Machine-learning estimates, not calculations

Within ML-estimated r2SCAN+rVV10, cubic TaC(100) deposited on rhombohedral RbSmSe₂(101̄4) (remark: this method failed a lab check: work of separation) is found to have a W_sep of 0.82 J m-2.

Within ML-estimated r2SCAN+rVV10, trigonal La₂O₃(0001) deposited on β-Lu₂Si₂O₇(110) is found to have a W_sep of 1.46 J m-2.

hexagonal WN(0001) deposited on α-Ti₃SiC₂(0001) was studied in ML-estimated r2SCAN+rVV10, where its W_sep equals 7 J m-2.

Within ML-estimated r2SCAN+rVV10, L21 Co₂FeAl(110) deposited on rutile IrO₂(100) is found to have a W_sep of 3.24 J m-2.

WC-type ZrTe(101̄0) deposited on cubic Ca₃SnO(110) was studied in ML-estimated r2SCAN+rVV10 (remark: this method failed a lab check: work of separation), where its W_sep equals 0.83 J m-2.

tetragonal TaAs(001) deposited on cubic La(100) was studied in ML-estimated r2SCAN+rVV10, where its W_sep equals 3.37 J m-2.

Within ML-estimated r2SCAN+rVV10, Pm-3m TiTc(111) on P42/nmc ZrO2(101) (remark: this method failed a lab check: work of separation) is found to have a W_sep of 2.13 J m-2.

TaN(101̄0) (P6̄2m) deposited on C15 HfMo₂(110) was studied in ML-estimated r2SCAN+rVV10, where its W_sep equals 4.81 J m-2.

Pm-3m SrMg(111) on P63/mmc Ta2GaC(0001) was studied in ML-estimated r2SCAN+rVV10, where its W_sep equals 2.51 J m-2.

Within ML-estimated r2SCAN+rVV10, pyrite-type RuTe₂(111) deposited on hexagonal Al₅C₃N(0001) is found to have a W_sep of 0.58 J m-2.

Within ML-estimated r2SCAN+rVV10, P42/nmc ZrO2(100) on P21/m ZrS3(001) is found to have a W_sep of 0.61 J m-2.

Within ML-estimated r2SCAN+rVV10, orthorhombic ZrSi(001) deposited on fcc Al(111) is found to have a W_sep of 2.44 J m-2.

Pnma TiB(210) on I4/mmm SrGa4(103) was studied in ML-estimated r2SCAN+rVV10, where its W_sep equals 2.38 J m-2.

Within ML-estimated r2SCAN+rVV10, R-3m Ca2PI(0001) on Fm-3m Xe(100) is found to have a W_sep of 0.14 J m-2.

Within ML-estimated r2SCAN+rVV10, Pm-3m TbMg(111) on P4/mmm MnIr(112) is found to have a W_sep of 3.36 J m-2.

cubic CoSi(110) deposited on Td-WTe₂(001) was studied in ML-estimated r2SCAN+rVV10, where its W_sep equals 0.62 J m-2.